ML estimates (not calculations)

Compound; Space group; System; Method; Remark; Result
orthorhombic PbIr4Sn3; Cmmm, #65; -; ML-PBEsol+SOC; -; resistivity at 300 K 20.0 μΩ cm
monoclinic Sr2Sb3; P21/c, #14; (001)-oriented surface, from the bulk band edges; ML-r²SCAN+rVV10; -; ionization potential 3.18 eV
Ba4As2Se; Cc; -; ML-r²SCAN and r²SCAN+rVV10; -; electronic permittivity 7.64
cubic LaMg2(100) contact on tetragonal InPS4(100); -; -; ML-r²SCAN+rVV10 with HSE06 band edges; this method failed a lab check; electron barrier 1.13 eV
monoclinic PtBiTe; P21/m, #11; (011)-oriented surface; ML-r²SCAN+rVV10; -; surface energy 0.58 J/m²
Li2Ca2US6; C2/m; -; ML-r²SCAN and r²SCAN+rVV10; -; static permittivity 14.3
cubic Sb3OsRu3Pt9; Pm-3m, #221; -; ML-r2SCAN; -; mean linear thermal expansion at 300 K 9.8 ppm/K
cubic UPr7N8; Fm-3m, #225; -; ML-r²SCAN+rVV10; -; energy of formation -1.65 eV per atom
monoclinic Rh2Sm2Ce; C2/c, #15; (021)-oriented surface; ML-r2SCAN; -; work function 2.91 eV
a-(Nb2O5)0.486(Ta2O5)0.315(SiO2)0.198; -; -; ML-r²SCAN with HSE06's shift; "a learned potential made the glass; this method failed a lab check"; estimated Tauc gap 4.31 eV
monoclinic CsK2Te2Pt2Au; C2/c, #15; (111)-oriented surface; ML-r2SCAN; -; ionization potential 3.17 eV
a-GaYO3/InP; -; -; ML-r²SCAN with hybrid band edges; "a learned potential made the glass; this method failed a lab check"; electron barrier 1.65 eV
Rh(111)/1L-GaSe contact; -; -; ML-r²SCAN+rVV10 with HSE06 band edges; this method failed a lab check; electron barrier 1.07 eV
Tl(0001)/1L-BiOCl contact; -; -; ML-r²SCAN+rVV10; -; unrelaxed work of separation 0.33 J/m²
tetragonal In2ZnGeAs4; I-42m, #121; Y substitutional on Zn (Y_{Zn}); ML-r²SCAN+rVV10 with HSE06 band edges; further charges may be stable; transition level above valence band (+1/0) 0.60 eV
monoclinic Al8SiO14; Cm, #8; O interstitial (O_{i}), at the defect's most favorable μ limit; ML-r²SCAN with HSE06 band edges; further charges may be stable; formation energy with Fermi level in mid gap 1.84 eV
monoclinic RhInAl2SeF10; C2/c, #15; (100)-oriented surface; ML-r²SCAN+rVV10; -; ionization potential 6.92 eV
monoclinic PtNi4AlTa2; Pm, #6; (20-1)-oriented surface; ML-RPBE; -; adsorption energy of O by RPBE -1.43 eV
YRh2 deposited on Ge(110); -; -; ML-r2SCAN; -; interface energy -0.03 J/m²
tetragonal Sc5N7; P4/mmm, #123; -; ML-r2SCAN; -; energy of formation -1.57 eV per atom
rhombohedral AlMgNdGeTe2; R-3m, #166; -; ML-r²SCAN+rVV10; -; bulk modulus 33.4 GPa
cubic PbCaS2; Fd-3m, #227; neutral S vacancy defect (Vac_{S}), S-rich; ML-r²SCAN+rVV10; -; defect formation energy 3.78 eV
Ag24(NO4)(TaO4)7; I23; -; ML-HSE06; -; energy of formation -1.14 eV per atom
Cs2Np2S5; Cmce; (021) surface; ML-r2SCAN; -; ionization potential 3.85 eV
orthorhombic BiLaSe3; Pnma, #62; -; ML-HSE06; -; estimated band gap 1.58 eV
rhombohedral SnTe; R-3m, #166; (10-17)-oriented surface; ML-r²SCAN+rVV10; -; work function 4.17 eV
monoclinic Sn8CuSrBa6O24; Cm, #8; -; ML-r2SCAN; -; estimated band gap 0.88 eV
monoclinic Mg2TeSe; Cm, #8; N substitutional on Te (N_{Te}), at the defect's most favorable μ limit; ML-r²SCAN+rVV10 with HSE06 band edges; further charges may be stable; formation energy with Fermi level in mid gap 1.45 eV
tetragonal SnEuSi; P4/nmm, #129; Eu–Sn exchange defect, charge: 0; ML-r²SCAN+rVV10; -; energy to exchange two nearby atoms 2.51 eV
monolayer MoSSe (Se side down) on Pb(110); -; -; ML-r²SCAN+rVV10 with HSE06 band edges; this method failed a lab check; electron barrier 0.55 eV
rhombohedral In3PdNa3O8; R-3m, #166; (0001)-oriented surface; ML-r2SCAN; -; ionization potential 2.64 eV
SrHfO3; Pnma; Sr and Hf on each other's sites, charge: 0; ML-r2SCAN; -; energy to exchange two nearby atoms 4.15 eV